Estimated by a model fitted to DFT

Nb(110)/CsS(011) junction / estimated r2SCAN+rVV10 (remark: this method failed a lab check: work of separation) / work of interfacial separation 1.79 J/m^2
SrN<sub>6</sub>(001)/Te(10-10) junction / estimated r2SCAN+rVV10 / work of interfacial separation 0.22 J/m^2
Pt(100)/TiCoSb(100) junction / estimated r2SCAN+rVV10 (remark: this method failed a lab check: work of separation) / work of interfacial separation 4.05 J/m^2
NiMnSb(110)/SiC(100) (F-43m) junction / estimated r2SCAN+rVV10 (remark: this method failed a lab check: work of separation) / work of interfacial separation 3.31 J/m^2